Estimated by a model fitted to DFT

Calculations on a substitutional Y impurity at the Ga site complexed with a substitutional O impurity at the As site (Y_Ga–O_As) in GaAs with ML-HSE06 hybrid DFT yield a binding energy (positive if they attract) (Fermi level at the valence band's top) of 0.97 eV.
Calculations on a substitutional Te impurity at the N site complexed with a substitutional Sc impurity at the Al site (Te_N–Sc_Al) in AlN with ML-HSE06 hybrid DFT yield a binding energy (positive if they attract) (Sc_Al(0) + Te_N(+2) → Sc_Al–Te_N(+2)) of 0.43 eV.
Calculations on a substitutional Zr impurity at the Al site complexed with a substitutional As impurity at the O site (Zr_Al–As_O) in sapphire (Al2O3) with ML-predicted HSE06 hybrid DFT yield a binding energy (positive if they attract) (between neutral defects) of 3.63 eV.
With ML-estimated HSE06 hybrid DFT, we obtain for Cu at an interstitial site complexed with a substitutional C impurity at the O site (Cu_i–C_O) in m-ZrO2 a binding energy (positive if they attract) (C_O(+1) + Cu_i(+1) → C_O–Cu_i(+2)) of 0.82 eV.
Calculations on a vacancy on the Ga sublattice complexed with a substitutional Mg impurity at the Ga site (V_Ga–Mg_Ga) in GaN with ML-predicted HSE06 hybrid DFT yield a binding energy (positive if they attract) (Fermi level at the conduction band's bottom) of -1.33 eV.
With estimated HSE06 hybrid DFT, we obtain for a substitutional O impurity at the Si site complexed with a substitutional B impurity at the Ge site (O_Si–B_Ge) in zinc-blende SiGe (F-43m, cubic) (an ordered alloy) a binding energy (positive if they attract) (B_Ge(-1) + O_Si(+2) → B_Ge–O_Si(+1)) of 0.87 eV.
Calculations on F at an interstitial site complexed with a substitutional Be impurity at the Mo site (F_i–Be_Mo) in molybdenite (MoS2) (P63/mmc, hexagonal) with surrogate HSE06 hybrid DFT yield a binding energy (positive if they attract) (Be_Mo(0) + F_i(-1) → Be_Mo–F_i(-1)) of 0.79 eV.
With estimated HSE06 hybrid DFT, we obtain for a substitutional Sb impurity at the Sn site complexed with a substitutional Li impurity at the Sn site (Sb_Sn–Li_Sn) in tetragonal rutile SnO2 a binding energy (positive if they attract) (Li_Sn(-1) + Sb_Sn(+1) → Li_Sn–Sb_Sn(0)) of 0.77 eV.
With ML-estimated HSE06 hybrid DFT, we obtain for a substitutional W impurity at the Hf site complexed with a substitutional La impurity at the Hf site (W_Hf–La_Hf) in orthorhombic HfO2 (Pca21, orthorhombic) a binding energy (positive if they attract) (La_Hf(-1) + W_Hf(+1) → La_Hf–W_Hf(0)) of 0.4 eV.
With ML-estimated HSE06 hybrid DFT, we obtain for a substitutional Ta impurity at the Ga site complexed with a substitutional P impurity at the Ga site (Ta_Ga–P_Ga) in monoclinic Ga2O3 a binding energy (positive if they attract) (P_Ga(+2) + Ta_Ga(+2) → P_Ga–Ta_Ga(+4)) of -1.05 eV.
Calculations on a substitutional In impurity at the Sn site complexed with a substitutional Cd impurity at the Sn site (In_Sn–Cd_Sn) in α-SnO with ML-estimated HSE06 hybrid DFT yield a binding energy (positive if they attract) (between neutral defects) of 0.19 eV.
Calculations on Co at an interstitial site complexed with a substitutional Ca impurity at the Ti site (Co_i–Ca_Ti) in rutile (TiO2) with ML-HSE06 hybrid DFT yield a binding energy (positive if they attract) (Fermi level at the host's own trapped hole's level) of 0.41 eV.
Calculations on a substitutional C impurity at the In site complexed with a substitutional B impurity at the Ga site (C_In–B_Ga) in CuAu-type GaInAs2 (an ordered alloy) with surrogate HSE06 hybrid DFT yield a binding energy (positive if they attract) (between neutral defects) of -0.11 eV.
With surrogate HSE06 hybrid DFT, we obtain for Li at an interstitial site complexed with a substitutional B impurity at the Si site (Li_i–B_Si) in orthorhombic Si2N2O (Cmc21, orthorhombic) a binding energy (positive if they attract) (B_Si(0) + Li_i(+1) → B_Si–Li_i(+1)) of 0.54 eV.
With ML-estimated HSE06 hybrid DFT, we obtain for a substitutional Re impurity at the Si site complexed with a substitutional Li impurity at the Si site (Re_Si–Li_Si) in α-quartz SiO2 (P3221, trigonal) a binding energy (positive if they attract) (Fermi level at the valence band's top) of -0.25 eV.
With estimated HSE06 hybrid DFT, we obtain for As on Sc's site next to Zr on Sc's site in cubic Sc2O3 (Ia-3) a binding energy (positive if they attract) (Fermi level at the conduction band's bottom) of 0.62 eV.